Surrogate-model predictions

1. In(101) on top of Si<sub>2</sub>N<sub>2</sub>O(110): ML-r2SCAN+rVV10 (remark: this method failed its lab check) separation work 1.1 J m⁻²
2. cubic Mg<sub>3</sub>NF<sub>3</sub>(100) on top of zinc-blende BeTe(100): ML-r2SCAN+rVV10 ideal work of separation (W<sub>sep</sub>) 1.5 J m⁻²